Rough figures, taken from calculations and perturbed at random

compound  system  method  E_b for V_N^0 + H_i^-1 -> (V_N–H_i)^-1 (positive means attraction) [eV]
aluminum nitride  H_i-V_N pair  approximate HSE06 hybrid DFT  1.03